Surrogate-model predictions for materials that may not exist (not simulated directly).

| Crystal | Symmetry | Theory | Remark | Result |
|---|---|---|---|---|
| amorphous germanium-selenium (53 at.% Ge and 47 at.% Se) | - | ML-DFT (r2SCAN) | a learned potential made the glass | static dielectric constant 21.3 |
| (210) AuRh2Hf surface | P4/mmm | ML-DFT (r2SCAN) | - | work function 4.44 eV |